Values estimated by a neural network for materials that may not exist (not first-principles results):

Calculations on VMoPd3 in P21/m with ML-r2SCAN meta-GGA yield a formation energy of -0.14 eV/atom.

With ML-r2SCANh, we obtain for Hf15RuO32 in Fm-3c a formation energy of -3.64 eV/atom.